Estimates from a network trained on simulations for known or invented materials (not simulated directly)

amorphous Si67Al26Y7 oxide / ML-r2SCAN (remark: a learned potential made the glass) / predicted band gap E_g including band-tail states: 4.7 eV
glassy aluminum silicon tantalum oxide (Si/(Al+Si+Ta) = 0.18, Ta/(Al+Si+Ta) = 0.16) / ML-HSE06 (remark: a learned potential made the glass) / predicted band gap E_g including band-tail states: 5.1 eV
glassy SiLaTaON (22.8 at.% Si, 8 at.% La, 5.4 at.% Ta, 49.1 at.% O and 14.7 at.% N) / ML-r2SCAN (remark: a learned potential made the glass) / predicted band gap E_g including band-tail states: 3.0 eV
glassy silicon magnesium aluminum yttrium oxide (Mg/(Si+Mg+Al+Y) = 0.2, Al/(Si+Mg+Al+Y) = 0.12, Y/(Si+Mg+Al+Y) = 0.1) / ML-r2SCAN (remark: a learned potential made the glass) / predicted band gap E_g including band-tail states: 4.5 eV